# ML estimates for possibly hypothetical materials (not simulated directly)

rhombohedral K2Ca2NClF2 in R-3m; ML-r²SCAN; estimated band-gap energy 2.22 eV
TlYGeS4 in P21/m; ML-r2SCAN+rVV10; estimated band-gap energy 2.22 eV
triclinic Ta4SnH22C22S2O6 in P-1; ML-r2SCAN+rVV10; estimated band-gap energy 1.95 eV
monoclinic K2SiO2(OH)2·5H2O in P2_1; ML-r2SCAN+rVV10; estimated band-gap energy 5.30 eV
orthorhombic Y27Mg3GaCu4Rh in Cmmm; ML-r²SCAN; estimated band-gap energy 0.00 eV
orthorhombic MgScGa2Fe4 in Pmc2_1; ML-r²SCAN; estimated band-gap energy 0.00 eV
Ba3HgGa in Cmcm; ML-r2SCAN+rVV10; estimated band-gap energy 0.00 eV
NH4LiPO3F in P21/c; ML-r2SCAN+rVV10; estimated band-gap energy 6.12 eV
cubic Mn2NbZnPRu2 in F-43m; ML-r²SCAN; estimated band-gap energy 0.00 eV
cubic NSeTcBi in F-43m; ML-r2SCANh; estimated band-gap energy 0.00 eV
Ba3Sc2Si4 in C2/m; ML-r²SCAN; estimated band-gap energy 0.00 eV
CaLaIr4 in F-43m; ML-r²SCAN; estimated band-gap energy 0.00 eV